compound	space group	theory	Drude plasma frequency [eV]
tetragonal C3Cr2Nb2	P4/mmm	ML-r2SCAN meta-GGA	2.76